Surrogate-model predictions for possibly hypothetical materials (not calculations).

an ML model of the study of a defect (r2SCAN, against HSE06's band edges) run on zinc silicate phase II, Nb substitutional on Si (remark: further charges may be stable) finished: defect formation energy at mid-gap under the most favorable growth conditions = 0.40 eV
ML-r2SCAN meta-GGA run on YBO3 in P21/m, (001) surface, from the bulk band edges finished: ionization potential (IP) = 6.49 eV
ML-r2SCAN meta-GGA run on Sc5InGe2 in I4/mcm, (211) surface finished: surface energy = 1.37 J/m²
ML-r2SCAN+rVV10 run on monolayer BiOI on Tl(10-10) finished: rigid work of separation = 0.32 J/m²
ML-HSE06 hybrid DFT run on rhombohedral Gd21O24N5 in R32, #155 finished: estimated E_gap = 3.18 eV
ML-r2SCAN meta-GGA run on orthorhombic ScMn6Ga5 in Immm, #71 finished: plasma frequency ω_p = 3.45 eV
ML-r2SCAN meta-GGA run on Cu with F in solid solution (400 K) finished: ΔG_seg (bulk → GB) = -1.01 eV
ML-r2SCAN with HSE06 band edges run on TiCr2 on H-terminated diamond(001) (remark: this method failed a lab check) finished: φ_Bn = 4.29 eV
ML-r2SCAN+rVV10 run on monoclinic ordered Cs2Te1.5S1.5(10-1) in P21, #4 finished: ionization potential (IP) = 3.83 eV
an ML model of a dielectric-dependent hybrid + SOC run on Ca0.5Pb0.5Zr0.5Sn0.5O3/LaScO3 interface on a (001) LaScO3 substrate (remark: this method failed a lab check) finished: conduction-band offset (LaScO3 minus Ca0.5Pb0.5Zr0.5Sn0.5O3) = 0.90 eV
ML-r2SCAN+D3 run on glassy Ga0.68Se0.32 (remark: a learned potential made the glass) finished: estimated band gap excluding tail states = 1.66 eV
ML-r2SCAN+rVV10 run on monoclinic Ta2Te4O13 in Pc, #7 finished: enthalpy of formation = -1.85 eV atom⁻¹
ML-DD-RSH-CAM with spin-orbit coupling run on monoclinic Cs2ReN3 in Cc, #9 finished: estimated E_gap = 3.45 eV
ML-r2SCAN meta-GGA run on triclinic Li6Bi12P4O31 in P1, #1 finished: directionally averaged lattice thermal conductivity κ_l at 300 K for a monoisotopic composition (Peierls–Boltzmann equation, r2SCAN) = 0.95 W m⁻¹ K⁻¹
ML-r2SCAN+rVV10 run on ZrTe2/single-layer PtS2 finished: rigid work of separation = 0.25 J/m²
ML-r2SCAN meta-GGA run on tetragonal Ru2PdPt3(103) in P4/mmm, #123 finished: WF = 5.33 eV